Estimates for ideal, clean interfaces

ML-r2SCAN+rVV10 gives K(110) on TiSi2(001) [Cmcm] a work of separation of 0.8 J/m².

ML-r2SCAN+rVV10 gives Zr(0001) on Nb21S8(100) a work of separation of 3.7 J/m².

ML-r2SCAN+rVV10 gives I41md NbP(101) on Pnma SnSe(100) (remark: this method failed a lab check: work of separation) a work of separation of 1.1 J/m².

ML-r2SCAN+rVV10 gives an Ir(111) coating on MoO2(010) (remark: this method has passed no lab check, and failed one on pairs that react) a work of separation of 1.8 J/m².

ML-r2SCAN+rVV10 predicts that TaSe3(001) on BaTiF6(01-12) (remark: this method failed a lab check: work of separation) has a work of separation of 0.2 J/m².

ML-r2SCAN+rVV10 predicts that W2C(010) on Al4CO4(110) (remark: this method failed a lab check: work of separation) has a work of separation of 2 J/m².

ML-r2SCAN+rVV10 predicts that LaRu2(100) on Sr2Sn(001) (remark: this method failed a lab check: work of separation) has a work of separation of 1.7 J/m².

ML-r2SCAN+rVV10 predicts that MgPd(111) on Ga2Te5(101) (remark: this method failed a lab check: work of separation) has a work of separation of 1.8 J/m².